In place of calculations or measurements, all entries below give a machine-learned model's estimate of what the named method would yield. Some random noise has been added.

The short answer is that the ML-predicted HSE06 defect-pair binding energy (all species neutral, positive for attraction) for Co at an interstitial site and Mn substituting for Si side by side in SiGe, ordered as zinc blende (the real alloy is random) is about 1.69 eV.
[ML-predicted HSE06] The binding energy (separated minus paired, all defects neutral) for a single F interstitial with interstitial vanadium as its nearest neighbour in SiGe is 1.3 eV.
The ML-predicted HSE06 interstitial binding energy (relative to the existing neutral cluster and a distant neutral interstitial, positive if bound) for the Li interstitial held at a vacancy whose nearest neighbours include one Ga in Si (Fd-3m) is about 1.3 eV.
ML-predicted HSE06 binding energy (cost of moving the two defects far apart, all species neutral) for SiGe containing a single Pd atom replacing Si and one vanadium atom in an interstitial position as nearest neighbours: about 1.7 eV.
ML-predicted HSE06 trap binding energy (last interstitial only, all species neutral, positive if trapped) for a single Se4V defect in germanium after capturing an extra W atom between lattice sites: 1.37 eV.
The predicted interstitial trapping energy for germanium containing interstitial Hf attached to a vacant site bordered by one Sb in substitutional positions (remark: all defects neutral), using ML-predicted HSE06, is 3.03 eV.
We report the ML-predicted HSE06 interstitial trapping energy for Mn at an interstitial site added to a vacancy whose nearest neighbours include one Sb in Ge (Fd-3m) (remark: all defects neutral) as 3.5 eV.
